{"compound": "Nb(110)–B-terminated aluminium diboride-type ScB2(0001) interface", "method": "ML-r²SCAN+rVV10", "remark": "this method failed a lab check", "effective work of adhesion min(W_sep, 2γ_metal) [J m-2]": 5.0}
{"compound": "CuAu(101)–rock salt-type CaO(001) interface", "method": "ML-r²SCAN+rVV10", "remark": "this method failed a lab check", "effective work of adhesion min(W_sep, 2γ_metal) [J m-2]": 0.87}
{"compound": "Sn(100) on Si-ended CoSi(111) (FeSi structure)", "method": "ML-r²SCAN+rVV10", "remark": "this method failed a lab check", "effective work of adhesion min(W_sep, 2γ_metal) [J m-2]": 1.18}
{"compound": "CuZn(110)–scheelite-type CaMoO4(001) interface", "method": "ML-r²SCAN+rVV10", "remark": "this method failed a lab check", "effective work of adhesion min(W_sep, 2γ_metal) [J m-2]": 0.50}
{"compound": "Au(001)–molybdenum disilicide-type WSi2(001) interface", "method": "ML-r²SCAN+rVV10", "remark": "this method failed a lab check", "effective work of adhesion min(W_sep, 2γ_metal) [J m-2]": 2.84}
{"compound": "CuZn(110)–N-terminated antiperovskite-type Ti3AlN(111) interface", "method": "ML-r²SCAN+rVV10", "remark": "this method failed a lab check", "effective work of adhesion min(W_sep, 2γ_metal) [J m-2]": 2.50}
{"compound": "Pt3Sn(111)–K-terminated cubic perovskite-type KMgF3(001) interface", "method": "ML-r²SCAN+rVV10", "remark": "this method failed a lab check", "effective work of adhesion min(W_sep, 2γ_metal) [J m-2]": 0.387}
{"compound": "Rh(111)–Mg-terminated aluminium diboride-type MgB2(0001) interface", "method": "ML-r²SCAN+rVV10", "remark": "this method failed a lab check", "effective work of adhesion min(W_sep, 2γ_metal) [J m-2]": 4.26}
{"compound": "Ru(0001)–Ti-terminated orthorhombic perovskite-type CaTiO3(010) interface", "method": "ML-r²SCAN+rVV10", "remark": "this method failed a lab check", "effective work of adhesion min(W_sep, 2γ_metal) [J m-2]": 1.78}
{"compound": "Ni(111)–Ca-terminated orthorhombic perovskite-type CaTiO3(010) interface", "method": "ML-r²SCAN+rVV10", "remark": "this method failed a lab check", "effective work of adhesion min(W_sep, 2γ_metal) [J m-2]": 1.23}
{"compound": "Ni(001)–rhombohedral perovskite-type LaAlO3(10−10) interface", "method": "ML-r²SCAN+rVV10", "remark": "this method failed a lab check", "effective work of adhesion min(W_sep, 2γ_metal) [J m-2]": 1.47}
{"compound": "Y(0001)–fluorite-type CeO2(111) interface", "method": "ML-r²SCAN+rVV10", "remark": "this method failed a lab check", "effective work of adhesion min(W_sep, 2γ_metal) [J m-2]": 2.43}
{"compound": "CoAl(110)–ZrO2(001) (tetragonal zirconia type) interface", "method": "ML-r²SCAN+rVV10", "remark": "this method failed a lab check", "effective work of adhesion min(W_sep, 2γ_metal) [J m-2]": 1.38}
{"compound": "Ca(111)–MnP-type NiSi(210) interface", "method": "ML-r²SCAN+rVV10", "remark": "this method failed a lab check", "effective work of adhesion min(W_sep, 2γ_metal) [J m-2]": 1.10}
{"compound": "K(110) on MoC(10−11) (tungsten carbide structure)", "method": "ML-r²SCAN+rVV10", "remark": "this method failed a lab check", "effective work of adhesion min(W_sep, 2γ_metal) [J m-2]": 0.257}
{"compound": "AgMg(110)–ZrO2-terminated cubic perovskite-type BaZrO3(001) interface", "method": "ML-r²SCAN+rVV10", "remark": "this method failed a lab check", "effective work of adhesion min(W_sep, 2γ_metal) [J m-2]": 1.08}
{"compound": "Rh(111)–wolframite-type InTaO4(010) interface", "method": "ML-r²SCAN+rVV10", "remark": "this method failed a lab check", "effective work of adhesion min(W_sep, 2γ_metal) [J m-2]": 1.64}
{"compound": "Cu(001) on B-ended AlB2(0001) (aluminium diboride structure)", "method": "ML-r²SCAN+rVV10", "remark": "this method failed a lab check", "effective work of adhesion min(W_sep, 2γ_metal) [J m-2]": 3.38}
{"compound": "Cd(0001) on TaSi2(11−21) (C40 structure)", "method": "ML-r²SCAN+rVV10", "remark": "this method failed a lab check", "effective work of adhesion min(W_sep, 2γ_metal) [J m-2]": 0.91}
{"compound": "Ru(0001)–B-terminated aluminium diboride-type ScB2(11−21) interface", "method": "ML-r²SCAN+rVV10", "remark": "this method failed a lab check", "effective work of adhesion min(W_sep, 2γ_metal) [J m-2]": 5.2}
{"compound": "CuPd(110) on PbWO4(001) (scheelite structure)", "method": "ML-r²SCAN+rVV10", "remark": "this method failed a lab check", "effective work of adhesion min(W_sep, 2γ_metal) [J m-2]": 0.85}
{"compound": "Li(110) on Ta2B(101) (CuAl2 structure)", "method": "ML-r²SCAN+rVV10", "remark": "this method failed a lab check", "effective work of adhesion min(W_sep, 2γ_metal) [J m-2]": 1.12}
{"compound": "TiAl(101)–rock salt-type ZrC(001) interface", "method": "ML-r²SCAN+rVV10", "remark": "this method failed a lab check", "effective work of adhesion min(W_sep, 2γ_metal) [J m-2]": 2.61}